ML estimates for real and hypothetical materials (not simulated directly)

Hf3Si on amorphous HfO2 was studied in ML-DFT-r2SCAN (remark: a learned potential made the glass), where its work of adhesion W_ad for rigid separation equals 3.50 J/m2.

Within ML-DFT-r2SCAN, GaNb/a-SiO2 (remark: a learned potential made the glass) is found to have a work of adhesion W_ad for rigid separation of 0.35 J/m2.

crystalline NbAlN2/a-ZrO2 was studied in ML-DFT-r2SCAN (remark: a learned potential made the glass), where its work of adhesion W_ad for rigid separation equals 3.12 J/m2.

Within ML-DFT-r2SCAN, V3Ta/a-Al2O3 (remark: a learned potential made the glass) is found to have a work of adhesion W_ad for rigid separation of 3.20 J/m2.

Within ML-DFT-r2SCAN, largely disordered Cr3Re on amorphous Al2O3 with 7 O/nm² between them (remark: a learned potential made the glass) is found to have a work of adhesion W_ad for rigid separation of 1.69 J/m2.

Ni3Re on amorphous SiO2 was studied in ML-DFT-r2SCAN (remark: a learned potential made the glass), where its work of adhesion W_ad for rigid separation equals 0.69 J/m2.

Y3Sr/a-Al2O3 was studied in ML-DFT-r2SCAN (remark: a learned potential made the glass), where its work of adhesion W_ad for rigid separation equals 3.36 J/m2.

Au3Cd/a-Al2O3 was studied in ML-DFT-r2SCAN (remark: a learned potential made the glass), where its work of adhesion W_ad for rigid separation equals 0.70 J/m2.

crystalline NbWC2 on amorphous ZrO2 with 4.5 O/nm² between them was studied in ML-DFT-r2SCAN (remark: a learned potential made the glass), where its work of adhesion W_ad for rigid separation equals 3.08 J/m2.

PtOs/a-SiO2 was studied in ML-DFT-r2SCAN (remark: a learned potential made the glass), where its work of adhesion W_ad for rigid separation equals 0.44 J/m2.

crystalline Nb3BeC4 on amorphous ZrO2 was studied in ML-DFT-r2SCAN (remark: a learned potential made the glass), where its work of adhesion W_ad for rigid separation equals 1.84 J/m2.

Pd3Tc/a-ZrO2 was studied in ML-DFT-r2SCAN (remark: a learned potential made the glass), where its work of adhesion W_ad for rigid separation equals 1.38 J/m2.

Within ML-DFT-r2SCAN, Sc3Mn/a-Al2O3 (remark: a learned potential made the glass) is found to have a work of adhesion W_ad for rigid separation of 4.02 J/m2.

Ta3Be/a-Al2O3 was studied in ML-DFT-r2SCAN (remark: a learned potential made the glass), where its work of adhesion W_ad for rigid separation equals 2.98 J/m2.

crystalline Pd3V/a-Al2O3 was studied in ML-DFT-r2SCAN (remark: a learned potential made the glass), where its work of adhesion W_ad for rigid separation equals 1.81 J/m2.

Within ML-DFT-r2SCAN, Ta3In on amorphous HfO2 with 2 O/nm² between them (remark: a learned potential made the glass) is found to have a work of adhesion W_ad for rigid separation of 2.46 J/m2.